Surrogate-model predictions

film of VIr3(100) on Bi2GeO5(100); ML-r2SCAN+rVV10 (remark: this method failed a lab check: work of separation); ideal work of separation (W_sep): 3.58 J m-2
film of LiAlSi(110) on cubic GeTe(110); ML-r2SCAN+rVV10; ideal work of separation (W_sep): 1.09 J m-2
film of ScB12(100) on CoSn2(101); ML-r2SCAN+rVV10; ideal work of separation (W_sep): 1.87 J m-2
film of HfIr3(100) on Sr2ZnN2(110); ML-r2SCAN+rVV10 (remark: this method failed a lab check: work of separation); ideal work of separation (W_sep): 2.17 J m-2
film of AgInSe2(101) on CaF2(110); ML-r2SCAN+rVV10; ideal work of separation (W_sep): 0.33 J m-2
film of ZrSi2(001) on BaMg2Bi2(10-11); ML-r2SCAN+rVV10 (remark: this method failed a lab check: work of separation); ideal work of separation (W_sep): 0.9 J m-2
Be(0001) coating on CuAl2-type Mo2B(101); ML-r2SCAN+rVV10 (remark: this method has passed no lab check, and failed one on pairs that react); separation work: 4.22 J m-2
Fm-3m Ac(111) on Fm-3m LaMg3(111); ML-r2SCAN+rVV10; ideal work of separation (W_sep): 1.57 J m-2
film of FeAl6(001) on body-centered cubic W(110); ML-r2SCAN+rVV10; ideal work of separation (W_sep): 4.52 J m-2
film of BiOI(001) on KGa3(112); ML-r2SCAN+rVV10; ideal work of separation (W_sep): 0.42 J m-2
film of HfTe3(001) on CuSbS2(001); ML-r2SCAN+rVV10 (remark: this method failed a lab check: work of separation); ideal work of separation (W_sep): 0.48 J m-2
NiAl(110) on LiTaO3(11−20) (lithium niobate structure); ML-r2SCAN+rVV10 (remark: this method failed a lab check: a work of adhesion's change between two substrates); separation work: 0.95 J m-2
Cd(0001) coating on CuAl2-type Ni2B(112); ML-r2SCAN+rVV10 (remark: this method has passed no lab check, and failed one on pairs that react); separation work: 2.47 J m-2
film of hexagonal CuAlO2(10-10) on ZrOS(100); ML-r2SCAN+rVV10; ideal work of separation (W_sep): 1.42 J m-2
film of Ti2C(110) on B6P(10-11); ML-r2SCAN+rVV10 (remark: this method failed a lab check: work of separation); ideal work of separation (W_sep): 4.34 J m-2
film of ScPt3(100) on Co2MnGe(111); ML-r2SCAN+rVV10; ideal work of separation (W_sep): 4.37 J m-2
V(110) coating on CuAl2-type Ta2Si(101); ML-r2SCAN+rVV10 (remark: this method has passed no lab check, and failed one on pairs that react); separation work: 4.92 J m-2
film of Zr3Te(110) on NbRh3(100); ML-r2SCAN+rVV10; ideal work of separation (W_sep): 5.16 J m-2
I4/mmm BaO2(001) on Aem2 Bi2TeO5(100); ML-r2SCAN+rVV10; ideal work of separation (W_sep): 0.51 J m-2
film of K2PdCl6(111) on Xe(111); ML-r2SCAN+rVV10; ideal work of separation (W_sep): 0.12 J m-2
Na(110) on Sr2TiO4(001) (K2NiF4 structure); ML-r2SCAN+rVV10 (remark: this method failed a lab check: a work of adhesion's change between two substrates); separation work: 0.5 J m-2
film of MoSi2(001) on Nb3Si2(100); ML-r2SCAN+rVV10; ideal work of separation (W_sep): 3.74 J m-2
film of HfSiS(001) on BaSnO3(110); ML-r2SCAN+rVV10 (remark: this method failed a lab check: work of separation); ideal work of separation (W_sep): 1.06 J m-2
film of TaGe2(10-10) on ThN(100); ML-r2SCAN+rVV10; ideal work of separation (W_sep): 2.37 J m-2